# Approximate values from a learned model for known or invented materials (not simulated directly)

When a neutral Ca vacancy in K3Ca10BP10 (R-3m) (Ca-rich) is calculated with ML-r²SCAN+rVV10, the defect formation energy is 4.19 eV.

We ran ML-r²SCAN+D4 on a neutral S vacancy in Ge4 S6 Si1 (Cc) (S-rich) and found that its defect formation energy is 1.91 eV.

We ran ML-r²SCAN on a neutral Co vacancy in As2 Co1 La1 (P4/nmm) (Co-rich) and found that its defect formation energy is 0.41 eV.

We ran ML-r²SCAN on a neutral Co vacancy in GaCo2 (Immm) (Co-rich) and found that its defect formation energy is 0.65 eV.

We ran ML-r²SCAN+rVV10 on a neutral Se vacancy in As1 In1 Se1 (Pnma) (Se-rich) and found that its defect formation energy is 2.07 eV.

When a neutral C vacancy in Au1 C1 Nb2 (P63/mmc) (C-rich) is calculated with ML-r²SCAN, the defect formation energy is 2.56 eV.

We ran ML-r²SCAN on a neutral Hf vacancy in Ge6 Hf1 Zr6 (P6/mmm) (Hf-rich) and found that its defect formation energy is 2.86 eV.

When a neutral Ni vacancy in Al3Zn16Ni21 (P4/mmm) (Ni-rich) is calculated with ML-r²SCAN, the defect formation energy is 0.49 eV.

When a neutral Bi vacancy in Bi1 Gd1 O3 (Pnma) (Bi-rich) is calculated with ML-r²SCAN, the defect formation energy is 5.21 eV.

We ran ML-r²SCAN on a neutral Ga vacancy in Au2 Ba1 Ga2 (P4/nmm) (Ga-rich) and found that its defect formation energy is 0.95 eV.

We ran ML-r²SCAN+rVV10 on a neutral Ca vacancy in Au2 Ca1 S2 (I41/amd) (Ca-rich) and found that its defect formation energy is 6.43 eV.

We ran ML-r²SCAN on a neutral In vacancy in V3InC (Pm-3m) (In-rich) and found that its defect formation energy is 3.18 eV.

When a neutral In vacancy in ZnIn2Mo4Se8O2 (I-42d) (In-rich) is calculated with ML-r²SCAN, the defect formation energy is 2.08 eV.

When a neutral N vacancy in Ca1 Ge6 Li18 Mg2 N24 Zr6 (P-3m1) (N-rich) is calculated with ML-r²SCAN, the defect formation energy is 2.62 eV.

When a neutral O vacancy in Al1 La1 O3 (Pnma) (O-rich) is calculated with ML-r²SCAN, the defect formation energy is 6.84 eV.

When a neutral C vacancy in C2 V1 Zr1 (R-3m) (C-rich) is calculated with ML-r²SCAN, the defect formation energy is -0.03 eV.

When a neutral Sr vacancy in Gd2 Se4 Sr1 (I-42d) (Sr-rich) is calculated with ML-r²SCAN+rVV10, the defect formation energy is 6.50 eV.

When a neutral S vacancy in Ac1 S1 Te2 (Cmcm) (S-rich) is calculated with ML-r²SCAN, the defect formation energy is 3.44 eV.

We ran ML-r²SCAN on a neutral Ir vacancy in Co9 Ir3 Sc1 Zr3 (P4/mmm) (Ir-rich) and found that its defect formation energy is 2.16 eV.

We ran ML-r²SCAN on a neutral Al vacancy in Al2 Ca1 Pt1 (Cmcm) (Al-rich) and found that its defect formation energy is 2.22 eV.

When a neutral P vacancy in Ga1 Ge4 P2 (Cmcm) (P-rich) is calculated with ML-r²SCAN, the defect formation energy is 2.07 eV.

When a neutral Cr vacancy in Cr2CoC (Pnma) (Cr-rich) is calculated with ML-r²SCAN, the defect formation energy is 1.80 eV.

When a neutral N vacancy in Al2 N2 Ti3 V1 (P3m1) (N-rich) is calculated with ML-r²SCAN, the defect formation energy is 4.34 eV.

When a neutral Pt vacancy in Pt3 Ti1 Y2 (Immm) (Pt-rich) is calculated with ML-r²SCAN, the defect formation energy is 2.86 eV.